Machine-learning estimates.

ML-r²SCAN run on monoclinic Zn2Ru3Sr2 in C2/m finished: sunlight absorbed by an opaque piece = 46.2 %
ML-r²SCAN run on hexagonal Yb3Ru2NiSc3 in P-62m finished: sunlight absorbed by an opaque piece = 40.1 %
ML-r²SCAN run on cubic AlRhTb4 in F-43m finished: sunlight absorbed by an opaque piece = 42.3 %
ML-r²SCAN run on Ba3CaAl8 in P3m1 finished: sunlight absorbed by an opaque piece = 35.8 %